compound; symmetry; case; theory; surface energy [J/m2]
ordered NiGa0.5In0.5; No. 4; (001) facet; ML-r2SCAN+rVV10; 1.46